Estimates for ideal, clean interfaces

surrogate r2SCAN+rVV10 predicts that the D03-ordered Fe3Al (100)/CrB-type NiB (110) interface has a work of separation (WoS) of 4.65 J/m². surrogate r2SCAN+rVV10 gives P-62m TaN(11-20) on I4/mmm KrF2(112) (remark: this method failed a lab check: work of separation) a work of separation (WoS) of 1.53 J/m². surrogate r2SCAN+rVV10 gives the hexagonal NbSe2 (0001)/L12 Ni3Si (100) interface a work of separation (WoS) of 2.31 J/m². surrogate r2SCAN+rVV10 gives P63/mmc Ti2AlN(0001) on P63/mmc Tc(0001) a work of separation (WoS) of 5.27 J/m².